AgNi5Sn(110) surface in P4/mmm
functional: an ML model of the study of adsorption in HSE06 (starting from r2SCAN's structures)
hybrid-DFT (HSE06) adsorption energy for *Cl: -1.34 eV

glassy Si0.88Nb0.12O1.14N0.61
functional: ML-r2SCAN+rVV10
remark: a learned potential made the glass
tensile modulus: 121 GPa

Ba3Ca3Ga4Pt14 in Amm2
functional: ML-PBEsol
room-temperature resistivity: 37.2 μΩ·cm

Ba2AgInTe5 in Cmc21
functional: ML-HSE06
estimated band gap Eg: 0.63 eV

NiSi3P4 in Pmc21, Gd on the Ni site (Gd_Ni)
functional: ML-r2SCAN with HSE06 band edges
remark: further charges may be stable; 4f levels left out
(-/0) level relative to the valence band maximum: 0.80 eV

Cd4SrS5 in Immm
functional: ML-GW (G0W0 from r2SCAN)
estimated band gap Eg: 1.90 eV

DyAcGa in Pnma, Ga and Ac on each other's sites, charge: 0
functional: ML-r2SCAN
ΔE for site exchange of a nearby atom pair: 2.42 eV

Ga2AsSb (110) covered by TaRu
functional: ML-r2SCAN with HSE06 band edges
remark: this method failed a lab check
Schottky barrier height for electrons: 0.11 eV

interface between Pt (001) and Ta-terminated tungsten carbide-structured TaN (10−12)
functional: ML-r2SCAN+rVV10
remark: this method failed a lab check
work of interfacial separation per unit area: 5.50 J/m^2

AgPmO2 in R-3m, T = 300 K
functional: ML-r2SCAN+U
isotopically pure lattice thermal conductivity: 11.6 W/m-K

interface between CuAu (101) and Li-terminated LiAlO2 (101)
functional: ML-r2SCAN+rVV10 with HSE06 band edges
Schottky barrier height for electrons: 3.20 eV

SrZr0.5Ti0.5O3/La0.5Bi0.5InO3 heterojunction, coherently strained to (001)-oriented SrZrO3
functional: an ML model of a dielectric-dependent hybrid + spin-orbit coupling
remark: this method failed a lab check
valence-band edge of SrZr0.5Ti0.5O3 above that of La0.5Bi0.5InO3: -0.72 eV

BaCr2Nb2O11 in C2
functional: ML-r2SCAN+U and HSE06
static dielectric constant ε0: 17.6

Rb3PuS5 in Cmcm
functional: ML-r2SCAN
hole effective mass mh*: 3.10 m_0

BeSn6Te8(0001) surface in R-3
functional: ML-r2SCAN+rVV10
specific surface energy: 0.19 J/m^2

Si0.78125Ge0.21875/Si0.96875Sn0.03125 heterojunction, coherently strained to (110)-oriented Si
functional: ML-HSE06 + spin-orbit coupling
remark: this method failed a lab check
valence-band edge of Si0.78125Ge0.21875 above that of Si0.96875Sn0.03125: 0.10 eV

Cu2GaAlS4 in I-4
functional: ML-r2SCAN
B0: 87 GPa

Ca4In8Cu7Ag(0001) surface in P-62m
functional: ML-r2SCAN+rVV10
specific surface energy: 1.08 J/m^2

trigonal MgCl2 (0001) deposited on tetragonal CuGaSe2 (110)
functional: ML-r2SCAN+rVV10
remark: this method failed a lab check
interface separation energy: 0.16 J/m^2

N3PdAg in Cmcm
functional: ML-r2SCAN
estimated band gap Eg: 0.00 eV

amorphous Ge0.9Nd0.1O1.95 on GaN
functional: ML-r2SCAN with hybrid band edges
remark: a learned potential made the glass; this method failed a lab check; 4f levels left out
conduction band offset (barrier for electrons): 1.02 eV

amorphous Si46Ti37Al17 oxide
functional: ML-r2SCAN
remark: a learned potential made the glass
estimated bandgap with tail states: 3.09 eV

P63/mmc Zr(0001) on P63/mmc YCuO2(11-20)
functional: ML-r2SCAN+rVV10
remark: this method failed a lab check
interface separation energy: 2.45 J/m^2

MoP2O7(10-1) surface in P21/c, from the bulk band edges
functional: ML-r2SCAN+U
valence band maximum below the vacuum level: 7.70 eV